cubic Al(100)/cubic NaCl(110) contact | ML-r²SCAN+rVV10 with HSE06 band edges (remark: this method failed a lab check) | Φ_Bn 2.5 eV
I4/mcm W5Si3(100) on Pnnm FeP2(010) | ML-r²SCAN+rVV10 with HSE06 band edges (remark: this method failed a lab check) | Φ_Bn 0.3 eV
orthorhombic Cu3Al(001)/cubic RbI(100) contact | ML-r²SCAN+rVV10 with HSE06 band edges (remark: this method failed a lab check) | Φ_Bn 2.2 eV
hexagonal PtSn(10-10)/rhombohedral RbDyS2(10-14) contact | ML-r²SCAN+rVV10 with HSE06 band edges (remark: this method failed a lab check; 4f levels left out) | Φ_Bn 1.1 eV
tetragonal BaNb4O6(001)/monoclinic Zn3Mo2O9(001) contact | ML-r²SCAN+rVV10 with HSE06 band edges (remark: this method failed a lab check) | Φ_Bn 0.9 eV
W(110) [Im-3m]/rhombohedral NaLuS2(10-14) contact | ML-r²SCAN+rVV10 with HSE06 band edges (remark: this method failed a lab check) | Φ_Bn 0.6 eV
orthorhombic MoGe2(001)/tetragonal Ca2ZnN2(110) contact | ML-r²SCAN+rVV10 with HSE06 band edges (remark: this method failed a lab check) | Φ_Bn 0.2 eV
hexagonal Pt2Ge(10-10)/cubic GaSb(110) contact | ML-r²SCAN+rVV10 with HSE06 band edges (remark: this method failed a lab check) | Φ_Bn 0.5 eV
P63/mmc AlTi4N3(0001) on P4/mbm KAlF4(001), fit 2 | ML-r²SCAN+rVV10 with HSE06 band edges (remark: this method failed a lab check) | Φ_Bn 5.6 eV
hexagonal ZrTe(11-20)/cubic LiH(100) contact, fit 2 | ML-r²SCAN+rVV10 with HSE06 band edges (remark: this method failed a lab check) | Φ_Bn 1.1 eV
W(110) [Im-3m]/monoclinic MgGeO3(110) contact | ML-r²SCAN+rVV10 with HSE06 band edges (remark: this method failed a lab check) | Φ_Bn 0.5 eV
cubic NdSe(100)/tetragonal PbTiO3(100) contact | ML-r²SCAN+rVV10 with HSE06 band edges (remark: this method failed a lab check; 4f levels left out) | Φ_Bn 0.1 eV
P63/mcm Hf5Si3(10-10) on P63/mmc MgMoN2(10-10), fit 2 | ML-r²SCAN+rVV10 with HSE06 band edges (remark: this method failed a lab check) | Φ_Bn 1.3 eV
cubic Ni(100)/orthorhombic ZnSb(100) contact, fit 3 | ML-r²SCAN+rVV10 with HSE06 band edges (remark: this method failed a lab check) | Φ_Bn 0.6 eV
Pm-3m Sc3InN(100) on I4/mcm TlSe(211) | ML-r²SCAN+rVV10 with HSE06 band edges (remark: this method failed a lab check) | Φ_Bn 0.2 eV
hexagonal Pt2Si3(0001)/orthorhombic LaBO3(100) contact | ML-r²SCAN+rVV10 with HSE06 band edges (remark: this method failed a lab check) | Φ_Bn 2.4 eV
cubic NbO(110)/hexagonal AlN(10-10) contact | ML-r²SCAN+rVV10 with HSE06 band edges (remark: this method failed a lab check) | Φ_Bn 2.4 eV
monoclinic TaSb2(001)/cubic MgO(100) contact | ML-r²SCAN+rVV10 with HSE06 band edges (remark: this method failed a lab check) | Φ_Bn 2.5 eV
hexagonal MoC(11-20)/monoclinic Ta2O5(100) contact | ML-r²SCAN+rVV10 with HSE06 band edges (remark: this method failed a lab check) | Φ_Bn 0.9 eV
tetragonal TaO2(100)/cubic AlSb(111)A contact, fit 2 | ML-r²SCAN+rVV10 with HSE06 band edges (remark: this method failed a lab check) | Φ_Bn 1.1 eV
orthorhombic Ir2Si(010)/tetragonal ZnSnSb2(100) contact | ML-r²SCAN+rVV10 with HSE06 band edges (remark: this method failed a lab check) | Φ_Bn 0.3 eV
tetragonal NbRu(101)/cubic GaAs(110) contact | ML-r²SCAN+rVV10 with HSE06 band edges (remark: this method failed a lab check) | Φ_Bn 0.5 eV
orthorhombic ZrGe2(010)/tetragonal K2HgO2(001) contact | ML-r²SCAN+rVV10 with HSE06 band edges (remark: this method failed a lab check) | Φ_Bn 0.8 eV
cubic Cr(100)/rhombohedral CsICl2(0001) contact, fit 4 | ML-r²SCAN+rVV10 with HSE06 band edges (remark: this method failed a lab check) | Φ_Bn 1.8 eV
orthorhombic TiSi(210)/cubic MgS(100) contact, fit 2 | ML-r²SCAN+rVV10 with HSE06 band edges (remark: this method failed a lab check) | Φ_Bn 1.5 eV
cubic Na(110)/SiO2(001) [I-42d] contact | ML-r²SCAN+rVV10 with HSE06 band edges (remark: this method failed a lab check) | Φ_Bn 1.9 eV
cubic Ag(111)/hexagonal Li3P(0001) contact | ML-r²SCAN+rVV10 with HSE06 band edges (remark: this method failed a lab check) | Φ_Bn 0.2 eV
Pm-3m ScAl3(110) on P-4m2 Si3Ge(112) [diamond structure (110)] | ML-r²SCAN+rVV10 with HSE06 band edges (remark: this method failed a lab check) | Φ_Bn 0.5 eV
I4/mcm Mo5Ge3(101) on P21/c Ca3WO6(010) | ML-r²SCAN+rVV10 with HSE06 band edges (remark: this method failed a lab check) | Φ_Bn 0.6 eV
cubic Au(110)/orthorhombic Cs2P3(001) contact | ML-r²SCAN+rVV10 with HSE06 band edges (remark: this method failed a lab check) | Φ_Bn 1.3 eV
monoclinic TaAs2(100)/cubic Bi12GeO20(100) contact | ML-r²SCAN+rVV10 with HSE06 band edges (remark: this method failed a lab check) | Φ_Bn 0.9 eV
cubic NiSi2(110)/SiO2(101) [P41212] contact | ML-r²SCAN+rVV10 with HSE06 band edges (remark: this method failed a lab check) | Φ_Bn 3.1 eV